Estimated by a model fitted to DFT

P63/mmc Hf2S(0001) on I4/mcm TlSe(211); estimated r²SCAN+rVV10 (remark: this method failed a lab check: work of separation); work of separation: 3.76 J/m²
P6₃/mmc AgAlO₂(101̄0) deposited on Fm3̄m SrF₂(110); estimated r²SCAN+rVV10; work of separation: 0.64 J/m²
Cmcm CaSO₄(100) deposited on Fm3̄m HfO₂(111); estimated r²SCAN+rVV10; work of separation: 0.89 J/m²
P4/nmm CuMnAs(100) on P21/c Co2Al9(101); estimated r²SCAN+rVV10; work of separation: 2.61 J/m²
Pnma MoGe₂(100) deposited on I4/mmm Th₂N₂Te(101); estimated r²SCAN+rVV10 (remark: this method failed a lab check: work of separation); work of separation: 1.23 J/m²
P6₃/mmc Li₃P(101̄0) deposited on P4₂/mnm FeGa₃(111); estimated r²SCAN+rVV10; work of separation: 1.22 J/m²
F-43m ZnSe(100) on P-43m Cu3NbSe4(100); estimated r²SCAN+rVV10; work of separation: 0.9 J/m²
Cmcm ScSi(001) deposited on P3̄m1 Sb₂Te(0001); estimated r²SCAN+rVV10; work of separation: 0.91 J/m²